formula, symmetry, system, functional, remark, ionization potential [eV]
SrErAl₃SiO₃N₄, P6₃mc, (101̄0) surface plane, ML-r2SCAN+U, 4f levels left out, 4.45
MgPtO₃, R3̄, (0001) surface plane, ML-r2SCAN, -, 5.85